Estimates, from a fitted model

For each compound: ML-estimated band gap [eV]; ML-estimated enthalpy of formation ΔH_f [eV/atom]
YbCr0.98Nb0.02TeO6 | 2.7 -2.32
LiBr0.61I0.39 | 6.3 -1.64
GaEuN2 (R-3c, #167) | 1.8 -1.04
Cs2Ge3(BiS5)2 | 2.1 -0.66
Ti0.15Sn0.85O2 | 3.8 -2.15
SnSbTe3 | 0.40 -0.19
K0.9Rb0.1Be2BO3F2 | 8.5 -3.08
Ag2CdSnS4 | 1.8 -0.43
CoN2C2O2 | 3.9 -0.49
NaYTe2 | 2.3 -1.52
WDy3S6I3 | 1.7 -1.53
GdCsTe2 | 2.3 -1.60
ZnErRbS3 | 3.3 -1.76
Gd2K2Sb2S9 | 2.0 -1.22
LiGaSe1.8O0.2 | 3.0 -1.14
BiTeIO2.88S0.12 | 2.3 -1.05
Y3CaB2O3F11 | 8.2 -3.92
CsMg0.54Cu0.46I3 | 2.9 -1.27
Tl4BCl6 | 3.5 -1.05
BiNa5Se4 | 1.5 -0.99
I-4m2 Zn0.4Mg1.6Cd3Se5 | 2.5 -0.95
Co0.98Ca0.02O | 2.9 -1.31
Mg3Bi1.9Si0.1 | 0.20 -0.31
Mg0.97Cd0.03Se | 4.4 -1.49